Rough figures, taken from calculations and perturbed at random.

Within the approximate r²SCAN approximation, the minimum segregation energy for Ti in Ta at 900 K takes the value -0.35 eV.
The table lists the approximate HSE06 (+1/0) thermodynamic transition level above the valence band edge for an O vacancy neighboring substitutional Ge on the Al site in corundum (alumina) (remark: Ge_Al–v_O can rearrange into a lower defect) as 5.01 eV.
Applied to Se_Ge or Se_Si at the Ge/Si(111) interface (1.95×10¹⁴ cm⁻²), approximate r²SCAN gives the energy with respect to the main interfacial site when replacing Si in the first atomic layer of silicon as 0.10 eV.
Estimated minimum computed energy of the pair at 4.54 Å relative to the pair at its shortest separation (total charge 0) for In on Ga's site next to P on N's site in wurtzite GaN (P63mc) (approximate r²SCAN): -0.2 eV.
Estimated p-SBH for Mo on top of BeTe(001) (remark: this method failed a lab check: a barrier's change between two contacts on one III–V crystal; this method failed a lab check: a barrier's change between two nitrides or other such compounds on Si or Ge) (approximate r²SCAN with HSE06 band edges): about 0.2 eV.
Going by approximate HSE06, the metastable (−1/−2) thermodynamic transition level below the conduction band edge for substitutional Ge on the Zr site neighboring substitutional C on the O site in monoclinic zirconia (P2_1/c, #14) should be 2.0 eV.
The approximate r²SCAN prediction for the solute energy difference (germanium interior minus silicon interior) of Sn_Ge or Sn_Si at the Ge/Si(110) interface (1.59×10¹⁴ cm⁻²) is about 0.0 eV.
Method: approximate HSE06; property: association energy for neutral defects (energy released on pairing); structure: substitutional As on the Si site neighboring substitutional As on the Si site in zinc-blende Si0.5Ge0.5 (F-43m, #216, ordered alloy phase) (remark: As_Si–As_Si can rearrange into a lower defect); value: -0.11 eV.
Turning to S incorporated on Ge or Si sites at the boundary between the Si0.5Ge0.5 layer and the underlying Si(001) (0.84×10¹⁴ cm⁻²) (remark: the alloy is an ordered stand-in), the approximate r²SCAN ΔE_seg (Si0.5Ge0.5 bulk → interface) amounts to -0.1 eV.
At the approximate r²SCAN level, the segregation free energy at grain boundaries (ΔF_seg) for Ga in Mo at 700 K is about -0.56 eV.
Density functional theory with approximate r²SCAN puts the dopant segregation energy (interface minus Si bulk) for Mg_Ge or Mg_Si at the Ge/Si(110) interface (0.8×10¹⁴ cm⁻²) at about -1.1 eV.
The table lists the approximate r²SCAN+rVV10 interfacial work of separation for P63mc CdS(11-20) on I4/mmm Ca4P2O(001) as 1.0 J/m².
Within approximate r²SCAN, the ΔE_seg (Si0.5Ge0.5 bulk → interface) for sulfur replacing germanium or silicon at the interface of Si0.5Ge0.5 grown on (001)-oriented germanium (1.55×10¹⁴ cm⁻²) (remark: the alloy is an ordered stand-in) comes to about -0.02 eV.
We report the approximate PBE0 association energy for (Y_Al–Zr_Al) (q = -1) formed from Y_Al (q = 0) + Zr_Al (q = -1) (energy released on pairing) for Y on Al's site next to Zr on Al's site in alpha-Al2O3 (R-3c) as about 0.7 eV.
In approximate r²SCAN+rVV10 with HSE06 band edges, the conduction band discontinuity ΔEc (positive if higher in RbLuSe2) associated with a film of RbLuSe2(0001) [R-3m] on Ba2HfS4(001) [I4/mmm] is about 2.75 eV.
Method: approximate r²SCAN (VASP, relaxed); property: segregation energy with respect to a bulk site; structure: C in a void of the film (site 1, with no as neighbours) at a contact of amorphous Ti0.50Si0.50 on Si, sample 12; value: -0.75 eV.
